Values estimated by a neural network

* ZnSnAsP [Cc]: ML-r²SCAN+rVV10 ∂E_g/∂p 80 meV/GPa
* LaRh3Ga2 [P6/mmm]: ML-DFT-r2SCAN real relative permittivity (n² − k²) at 633 nm -4.6
* ScTi3P4 [P2/c]: ML-DFT-r2SCAN density of states at the Fermi energy 0.484 per eV per atom
* lithium orthotantalate [P2/c]: ML-DFT-r2SCAN predicted slope of E_g versus the natural logarithm of volume 0.36 eV
* Zr5Rh4Pd [P4/mmm]: ML-DFT-r2SCAN volume-normalised absorption cross-section of a small spherical particle in water over 400–700 nm 21.5 μm²/μm³
* Hf6Zr3Ta2Nb [P4/nmm]: ML-DFT-r2SCAN reflectance at 550 nm 50.0 %
* Li2SiF6 [P321]: ML-r²SCAN shifted to the HSE06 gap optical absorption edge at 1 μm⁻¹ (direct transitions only) 9.88 eV
* KFeAs [P4/nmm]: ML-DFT-r2SCAN minimum lattice thermal conductivity κ_min 0.558 W/(m K)